Machine-learning estimates for possibly hypothetical materials (not calculations).

Crystal & Symmetry & Functional & Bulk elastic modulus [GPa] \\
\hline
Mo1 N4 Sc1 W1 & C2/m & ML-DFT-r2SCAN & 241 \\